Ag$_3$VTe$_4$ (space group P-43m) was studied in ML-r2SCAN and r2SCAN+rVV10, where its static ε$_r$ equals 9.
Ba4GePd2PtO12 (space group P21/c) was studied in ML-r²SCAN, where its static ε$_r$ equals 17.